# Values estimated by a neural network for materials that may not exist

Ir(111) on Nb2O5(111) (B-type pentoxide structure) by ML-r2SCAN+rVV10 with HSE06 band edges -> electron barrier 0.91 eV
rhombohedral Y12HfPd6 [#148] by ML-r²SCAN -> estimated band gap 0.00 eV
P42/mnm SnO2(100) on F-43m BP(110) by ML-r2SCAN+rVV10 with HSE06 band edges -> valence offset (film less substrate) -2.81 eV
a-Si46Sb8Te39S7 by ML-r2SCAN+rVV10 (remark: a learned potential made the glass) -> Young's modulus 30.4 GPa